formula; symmetry; case; method; remark; (0/-1) defect level above the top of the valence band [eV]
GdHo7N8; Fm-3m; interstitial N; ML-r²SCAN with HSE06 band edges; "further charges may be stable; 4f levels left out"; 0.8
columbite-type MgNb₂O₆; -; C atom occupying a Nb lattice site; ML-r²SCAN with HSE06 band edges; further charges may be stable; 1.7
Ga4Sb3As; P-43m; Ir on As's site; ML-r²SCAN+rVV10 with HSE06 band edges; further charges may be stable; 0.2
orthorhombic Si₂PS₁₀; P2₁2₁2, no. 18; Cl atom occupying a S lattice site; ML-r²SCAN+rVV10 with HSE06 band edges; further charges may be stable; 1.6